GaAs0.5Sb0.5/GaSb on In0.375Ga0.625As(110)
functional: ML-HSE06 + SOC
remark: this method failed a lab check
conduction band lineup (GaSb measured from GaAs0.5Sb0.5): 0.11 eV